Estimates from a network trained on simulations for possibly hypothetical materials:

Calculations on a tetragonal YTc6Si2(001) slab (space group I4/mmm, No. 139) with ML-RPBE yield a *OH adsorption energy ΔE from RPBE of -1.30 eV.
With ML-r2SCAN, we obtain for monoclinic Hf2RhPt6 (space group C2/m, No. 12) a plasma frequency of 3.59 eV.
With ML-r2SCAN+rVV10, we obtain for SnGe4Si3 (space group Amm2) a bulk elastic modulus of 77 GPa.
With ML-r2SCAN+rVV10 with HSE06 band edges, we obtain for the Y2Si2O7(110) (thortveitite type)–Re(0001) interface an electron injection barrier of 2.33 eV.
With ML-r2SCAN, we obtain for neutral V_{Zn} in tetragonal OsZn2Si (space group I4/mmm, No. 139) (Zn-rich) a formation energy E_f of -0.05 eV.
With ML-r2SCAN, we obtain for a-Ge35Se6Te59 (remark: a learned potential made the glass) a static dielectric constant of 26.0.
With ML-r2SCAN+rVV10, we obtain for amorphous Nb29Se43Te28 (remark: a learned potential made the glass) a formation energy relative to the pure elements of -0.50 eV/atom.
With ML-r2SCAN with HSE06 band edges, we obtain for Mg_{Te} in cubic MgBe3Te4 (space group P-43m, No. 215) (remark: further charges may be stable) a (0/−1) level relative to the valence band maximum of 2.05 eV.
With ML-r2SCAN, we obtain for Li21Tm7Co3Bi14P (space group P3m1) a bulk elastic modulus of 43.2 GPa.
With ML-r2SCAN+rVV10, we obtain for monoclinic FrCr2InSb2S10 (space group P2_1/c, No. 14) a me* of 1.78 m0.
With ML-r2SCAN+rVV10, we obtain for a triclinic C6H24Cl6N3Sb(03-1) slab (space group P-1, No. 2) a surface formation energy of 0.18 J m⁻².
Calculations on a-Ga0.57Y0.22Ta0.21OxNy (N/(N+O) = 0.12) with an ML model of a learned potential yield a mass per unit volume of 5.47 g/cm³.
With ML-RPBE, we obtain for a tetragonal GeAu4(121) slab (space group I4/m, No. 87) a *CO adsorption energy ΔE from RPBE of -0.23 eV.
Calculations on a tetragonal CaLaScSi2(201) slab (space group P4/mbm, No. 127) with an ML model of the study of adsorption in HSE06+D4 (starting from r2SCAN's structures) yield a Cl adsorption energy (HSE06+D4) of -3.09 eV.
With ML-r2SCAN with hybrid band edges, we obtain for a-ScO0.91N0.39/InGaAs2 (remark: a learned potential made the glass; this method failed a lab check) a conduction-edge offset (insulator relative to the semiconductor) of 2.13 eV.
Calculations on C_{N} in monoclinic Ba3NF3 (space group P2_1/m, No. 11) with ML-r2SCAN with HSE06 band edges (remark: further charges may be stable) yield a (+1/0) level relative to the valence band maximum of 0.95 eV.
With an ML model of a dielectric-dependent hybrid + SOC, we obtain for a Ba0.5Pb0.5HfO3/CaHfO3 heterostructure on La0.5Bi0.5LuO3(001) (remark: this method failed a lab check) a conduction-band offset (second layer minus the first layer) of 1.55 eV.
With ML-HSE06 + SOC, we obtain for InAs0.5Sb0.5/GaSb on In0.75Ga0.25Sb(001) (remark: this method failed a lab check) a conduction-band offset (second layer minus the first layer) of 0.40 eV.
Calculations on Fdd2 Ba3P4(010) on Ia-3 In2O3(100) with ML-r2SCAN+rVV10 with HSE06 band edges yield a valence-band offset (film minus the substrate) of 2.92 eV.
Calculations on cubic CaIrSb (space group P2_13, No. 198) with ML-r2SCAN+rVV10 yield a plasma frequency of 2.68 eV.
Calculations on Re(0001) on SrMoO4(112) (scheelite structure) with ML-r2SCAN+rVV10 with HSE06 band edges yield an electron injection barrier of 0.99 eV.
Calculations on the (100) surface of LiSn3Pd15Pt13 (space group P1) with ML-r2SCAN yield a surface formation energy of 1.64 J m⁻².
With ML-r2SCAN, we obtain for a TaB/ZnS(110) Schottky contact an interfacial energy γ of 1.77 J m⁻².
With ML-r2SCAN, we obtain for monoclinic Ca3In(BO3)3 (space group P2/m, No. 10) (remark: without LO-TO splitting) a maximum zone-center phonon frequency (no LO-TO splitting) of 1388 cm⁻¹.